Ca2CuTeO6 (space group P-1) / ML-r²SCAN / elastic constant (C13) 84 GPa
dyscrasite (Ag3Sb) (space group Pmm2, No. 25) / ML-r²SCAN / elastic constant (C13) 73 GPa
Ba2Pd3Sn4Bi (space group P-4m2, No. 115) / ML-r²SCAN / elastic constant (C13) 55 GPa
Y4GeAsS2 (space group P-3m1, No. 164) / ML-r²SCAN / elastic constant (C13) 53 GPa
In5Ni (space group Cmmm) / ML-r²SCAN / elastic constant (C13) 45 GPa
scandium hydroxide (space group P2_1/c, No. 14) / ML-r2SCAN+rVV10 / elastic constant (C13) 42 GPa
NaRbMnO2 (space group C2/m, No. 12) / ML-r2SCAN+U / elastic constant (C13) 30 GPa
Ba2NiRhGa6 (space group R-3m, No. 166) / ML-r²SCAN / elastic constant (C13) 45 GPa
Mg2SnO4 (space group P4122) / ML-r²SCAN / elastic constant (C13) 116 GPa
Ta3Sb(VO4)6 (space group R3, No. 146) / ML-r²SCAN / elastic constant (C13) 22 GPa
LaTiIr2Zn (space group I-4m2, No. 119) / ML-r²SCAN / elastic constant (C13) 122 GPa
RhCu2Zn3 (space group P6/mmm) / ML-r²SCAN / elastic constant (C13) 111 GPa
Tm6Zr3Se5S10 (space group Pnma, No. 62) / ML-r2SCAN+rVV10 / elastic constant (C13) 51 GPa
Ba3Pt2 (space group R-3, No. 148) / ML-r²SCAN / elastic constant (C13) 23 GPa
Te5Rh6Mg (space group Immm, No. 71) / ML-r²SCAN / elastic constant (C13) 97 GPa
Ti4WAl3 (space group P4/mmm, No. 123) / ML-r²SCAN / elastic constant (C13) 117 GPa
Y6Ga4Fe15Re5 (space group Pnma, No. 62) / ML-r²SCAN / elastic constant (C13) 79 GPa
PtSeS (space group C2/m) / ML-r2SCAN+rVV10 / elastic constant (C13) 29 GPa
NiCuAu4 (space group C2/m, No. 12) / ML-r²SCAN / elastic constant (C13) 133 GPa
Sn2RhNbO6 (space group C2/m, No. 12) / ML-r²SCAN / elastic constant (C13) 81 GPa
BaRhGe (space group P4/nmm) / ML-r²SCAN / elastic constant (C13) 15 GPa
Hf3Ta3P3C2N (space group P3m1, No. 156) / ML-r²SCAN / elastic constant (C13) 153 GPa
PdAu3F9 (space group Cc, No. 9) / ML-r²SCAN / elastic constant (C13) 25 GPa
Ga5Sn3S (space group P6_3/mcm, No. 193) / ML-r²SCAN / elastic constant (C13) 39 GPa